However they are worded, all statements below give machine-learned estimates of the named method's results, not calculations or measurements. Some random noise has been added.

For the Zr5Pb3/Si(001) heterointerface hosting the S_i defect (remark: an idealized interface), we find the ML-predicted r2SCAN segregation energy (minimum dopant energy over interface sites minus its energy within the semiconductor) to be about -3.5 eV.
System: one In atom in place of a host Si atom at the junction of Ru and SiGe(001) (remark: an idealized interface); functional: ML-predicted r2SCAN; segregation energy per atom (most stable interface position minus a position inside the semiconductor): -0.77 eV.
According to ML-predicted r2SCAN, the energy of segregation (dopant at the optimal interface site minus dopant in the semiconductor) for one Li atom in an interstitial position in the interfacial region of Re/Si(111) (remark: an idealized interface) equals -0.1 eV.
Using ML-predicted r2SCAN, we find that the segregation energy (negative when the best interface site is more stable than a site inside the semiconductor) for the Ru/Si(110) heterointerface hosting Sb occupying one Si site (remark: an idealized interface) is -1.14 eV.
The ML-predicted r2SCAN data give the interfacial segregation energy (energy at the preferred interface site, taking the semiconductor interior as zero) for an interface between Zr and Ge(111) containing Sb substituting for Ge (remark: an idealized interface) as -0.9 eV.
The ML-predicted r2SCAN functional places the segregation energy per atom (most stable interface position minus a position inside the semiconductor) for substitutional Sb on the Si site at the boundary between Si(001) and a film of TiAl3 (remark: an idealized interface) at -0.59 eV.
With the ML-predicted r2SCAN functional, the segregation energy (dopant energy at the best interface site minus that inside the semiconductor) for Cu at an interstitial site located at the Ge(001)/Au (fcc) boundary (remark: an idealized interface) works out to -1.8 eV.
The ML-predicted r2SCAN value of the segregation energy (best interface site versus semiconductor bulk, negative values favour pile-up) for the Cl interstitial at the Zr5Ge3 (Mn5Si3 type)/Si(001) interface (remark: an idealized interface) is -3.8 eV.
System: Pt7Cu on SiGe(110) with a single Bi atom replacing Si at the interface (remark: an idealized interface); functional: ML-predicted r2SCAN; interface segregation energy (referenced to the dopant inside the semiconductor, negative if the best interface site attracts it): about -1.47 eV.
The ML-predicted r2SCAN value of the segregation energy (energy change on moving the dopant from inside the semiconductor to its most stable interface site) for interstitial Cu at the junction of Y2C and Si(001) (remark: an idealized interface) is -2.0 eV.
The predicted segregation energy per atom (most stable interface position minus a position inside the semiconductor) for an extra H atom between lattice sites at the interface of Ge(110) with an overlayer of V3Ge (relaxed from COD 1538974) (remark: an idealized interface), using ML-predicted r2SCAN, is -2.02 eV.
